Estimates, from a fitted model

# ML-estimated energy gap [electron volts]; ML-estimated volume per atom [Å³]; ML-estimated Vickers hardness [HV]; ML-estimated compression modulus [GPa]
TiBaN2: 1.64, 16.19, 768, 100
Ba0.6Zn2.4Ag2Sn2S8: 2.09, 23.5, 229, 45
CsPbBr2.27Cl0.73: 2.46, 38.0, 41.4, 16
CsAu4F13: 2.72, 16.20, 179, 19
P213 GaBiSe: 0.76, 27.4, 129, 35
TlH3: 3.55, 14.58, 113, 19
Ba0.75Mg0.25Cu2S2: 2.11, 19.07, 241, 65
NiV2Ba2O8: 2.37, 14.78, 547, 74
Sc0.01Zn0.99O: 3.31, 12.07, 458, 140
CdSe0.9S0.1: 1.74, 27.6, 94, 54
In1.6Cu1.2Se1.8: 0.91, 22.7, 209, 48
Be0.33SZn0.67: 4.28, 17.86, 331, 90
AlYTeO6: 4.95, 11.76, 906, 160
Cd0.18Ga0.8Sb0.82Te0.2: 0.78, 29.3, 352, 54
RbBa1.96Pb0.04F7: 2.76, 17.96, 182, 34
InK6Te4F: 2.41, 34.8, 94, 19
Cs2SnGeBr3Cl7: 3.35, 33.2, 70, 10
CsZn4Al5Te12: 2.40, 31.4, 214, 26
AgInF3.96Br0.04: 4.40, 14.14, 179, 69
RhBr3: 1.50, 25.5, 174, 24
Sr2Sb2Se5: 1.22, 28.6, 108, 38
LuK3Cl6: 6.88, 30.6, 48.8, 18
H7K3Ru: 3.42, 14.93, 149, 20
Na3Bi0.6Sb0.4O4: 2.81, 12.64, 261, 69
MnS0.92Se0.08: 2.86, 19.50, 223, 64
CsTi0.17W1.83S6: 1.29, 26.6, 194, 21
P2Tl3CuSe1.44S10.56 (P21/c, monoclinic): 1.62, 25.4, 117, 20
Ga2ZnTe2S2: 2.33, 25.3, 316, 46
Hg6.75As4Pb0.75Cl6: 1.85, 25.9, 86, 32
Fe0.04Cu0.96O: 1.49, 10.53, 484, 130
K0.4Cs0.6SrH3: 4.39, 20.9, 176, 21
In2Te1.48S1.52 (R-3m, rhombohedral): 1.45, 28.8, 136, 30